Surrogate-model predictions (not calculations)

With ML-r²SCAN+rVV10, we obtain for Sr₂SeTe (R-3m) (calculated at 300 K) a monoisotopic lattice thermal conductivity of 7.5 W/(m·K). Calculations on Bi₂YSe (P6₃/mmc) with ML-DFT-r2SCAN yield a predicted E_gap of 0.00 eV. Calculations on BaIr₂As₂ (I4/mmm) with ML-DFT-r2SCAN yield an elastic shear modulus of 43.4 GPa. Calculations on La₂ZnCrO₆ (C2/m) with ML-r²SCAN+U and HSE06 yield a clamped-ion dielectric permittivity ε(∞) of 5.20. Calculations on a (210) slab of LiCoSn (F-43m) with ML-DFT-r2SCAN yield a workfunction of 3.72 eV. Calculations on Sn₀.₅Al₀.₄W₀.₁O₁.₉ glass with ML-r²SCAN+rVV10 (remark: a learned potential made the glass) yield a mass density (ρ) of 5.61 g/cm³. Calculations on a (103) slab of Mg₈Sn (I4/mmm) with ML-DFT (LDA) yield a surface energy of 0.73 J/m^2. With ML-DFT-HSE06, we obtain for NaSi₂O₄(OH)·H₂O (Fdd2) a predicted E_gap of 7.08 eV. With ML-DFT-r2SCAN, we obtain for an Ag₃Mg/amorphous ZrO₂ gate stack (remark: a learned potential made the glass; this method failed a lab check) an effective work function of 3.75 eV. With ML-r²SCAN+rVV10, we obtain for the (001) surface of GaIn3O6 (P-1) an ionization potential (IP) of 6.66 eV. Calculations on HfZr₂CoAu₂Ge₃ (Amm2) with ML-DFT-r2SCAN yield a predicted E_gap of 0.00 eV. With ML-r²SCAN+rVV10 with HSE06 band edges, we obtain for PbSe(100) (Fm-3m) with an AlTi₄N₃(0001) (P6₃/mmc) overlayer (remark: this method failed a lab check) a Φ_Bn of -0.07 eV.